Estimates for ideal, clean interfaces

Crystal; Method; Remark; Work of separation [J m-2]
Mo3B2 (100) covered by Pd (110); ML-r²SCAN+rVV10; -; 4.73
LaPd3 (110) covered by Nb3Sn (110); ML-r²SCAN+rVV10; -; 4.07
Sr (001)–B-terminated TaB2 (0001) interface; ML-r²SCAN+rVV10; this method has passed no lab check, and failed one on pairs that react; 2.36
cubic ZnS (110) covered by cubic C (100); ML-r²SCAN+rVV10; -; 2.45
La4Ti3O12 (0001) covered by MoC (10-10); ML-r²SCAN+rVV10; this method failed a lab check: work of separation; 0.75
Ti3Ge (110) covered by Hf2Te (100); ML-r²SCAN+rVV10; -; 2.39
AgGaSe2 (101) covered by BaZrO3 (110); ML-r²SCAN+rVV10; -; 0.8
tetragonal BaTiO3 (110) covered by CaZrO3 (100); ML-r²SCAN+rVV10; -; 2.74
Ba3GeO (010) covered by V3Sn (100); ML-r²SCAN+rVV10; this method failed a lab check: work of separation; 1.47
FeBO3 (10-14) covered by LaTe (100); ML-r²SCAN+rVV10; this method failed a lab check: work of separation; 1.36
F-43m InP(110) on P-3m1 Mg3Nb6O11(01-12); ML-r²SCAN+rVV10; -; 1.38
cubic CdS (110) covered by SnS (100); ML-r²SCAN+rVV10; -; 0.31
TlBiTe2 (10-14) covered by InBr (010); ML-r²SCAN+rVV10; -; 0.39
P21/m Ir4Si5(001) on Fm-3m CeO2(110); ML-r²SCAN+rVV10; this method failed a lab check: work of separation; 2.2
TaIr3 (110) covered by TaMoN (001); ML-r²SCAN+rVV10; -; 2.97
CuZn (110)–B-terminated AlB2 (0001) interface; ML-r²SCAN+rVV10; this method has passed no lab check, and failed one on pairs that react; 2.82